Machine-learning estimates:

When the neutral v_N defect in hexagonal Ti3V2Sb3N [P63/mcm, #193] (N-rich) is calculated with ML-r²SCAN, the formation energy E_f is 2.92 eV.
When monoclinic Sb3O5F4 [C2/c, #15] is calculated with ML-r2SCAN+rVV10, the B_0 is 86 GPa.
We ran ML-G0W0 with spin-orbit coupling on Al2CSe2N [P-3m1] and found that its estimated bandgap is 2.13 eV.
We ran an ML model of the study of adsorption in HSE06 (starting from r2SCAN's structures) on the (011) surface of Mg3(BO3)2 [Pnnm] and found that its HSE06 adsorption energy of H2O is -0.84 eV.
When tetragonal IrPd6Tl [P4/mmm, #123] is calculated with ML-r²SCAN, the formation enthalpy is -0.04 eV/atom.
We ran ML-r2SCAN with HSE06 band edges on a Nb5Te4/AlAs(001) Schottky junction (remark: this method failed a lab check) and found that its E_c − E_F at the interface is 0.93 eV.
When a FeCo2Si/ZnO(0001) Schottky junction is calculated with ML-r2SCAN with HSE06 band edges (remark: this method failed a lab check), the E_c − E_F at the interface is -0.01 eV.
We ran ML-HSE on triclinic B5Y11O24 [P1, #1] and found that its estimated bandgap is 5.97 eV.
We ran ML-DD-RSH-CAM on Sn on Ga's site in Ag2Ga2TeSe3 [C2] (remark: further charges may be stable) and found that its donor level (+/0) above E_v is 1.55 eV.
When a (0001) slab of rhombohedral BeMnO3 [R-3, #148] is calculated with ML-r²SCAN, the surface formation energy is 0.89 J/m².
We ran ML-r²SCAN on a (31-2) slab of monoclinic Mg4CoO5 [C2/m, #12] and found that its E_vac − E_VBM is 3.80 eV.
When trigonal SrBPO5 [P31, #144] is calculated with ML-r²SCAN, the clamped-ion permittivity ε_∞ computed with the r2SCAN functional is 2.73.
We ran an ML model of the study of adsorption in HSE06 (starting from r2SCAN's structures) on a (100) slab of cubic Nb3WC4 [Pm-3m, #221] and found that its ΔE_H* (HSE06) is -0.13 eV.
We ran ML-HSE on a (02-21) slab of rhombohedral Ba2BiAlO6 [R-3m, #166] (from the bulk band edges) and found that its E_vac − E_VBM is 5.69 eV.
When amorphous Se51Ca21Zr17Zn11 oxide is calculated with ML-r2SCAN+rVV10 (remark: a learned potential made the glass), the formation energy E_f is -2.04 eV/atom.
We ran ML-HSE06 + spin-orbit coupling on Al0.125Ga0.875As/GaAs0.75P0.25 on In0.375Ga0.625As(001) (remark: this method failed a lab check) and found that its valence band step from GaAs0.75P0.25 to Al0.125Ga0.875As is -0.03 eV.
When a (101) slab of monoclinic Li3TeI [P21/m, #11] is calculated with ML-r2SCAN+rVV10, the E_vac − E_VBM is 5.25 eV.
When the Ta_i defect in monoclinic ScTaO4 [P2/c, #13] is calculated with ML-DD-RSH-CAM (remark: further charges may be stable), the acceptor level (0/-) above E_v is 5.70 eV.
When orthorhombic Al2SeS4 [Pccn, #56] is calculated with ML-HSE, the estimated bandgap is 2.76 eV.
When the (121) surface of Pt3Cd2 [P4/m] is calculated with ML-r²SCAN, the work function φ is 4.85 eV.
We ran ML-DFT-LDA on a (210) slab of orthorhombic HfAs [Pnma, #62] and found that its work function φ is 4.11 eV.
When SrHfGa2P6N14 [P-1] (at 300 K) is calculated with ML-r²SCAN, the κ_L (isotopically pure) is 6.0 W/(m·K).
We ran ML-r²SCAN on a (001) slab of tetragonal TbRh2Ge2 [I4/mmm, #139] and found that its E_ads(S) from r2SCAN is -2.19 eV.
When C on S's site in MgB4S7 [Pmn21] is calculated with ML-HSE (remark: further charges may be stable), the acceptor level (0/-) above E_v is 0.87 eV.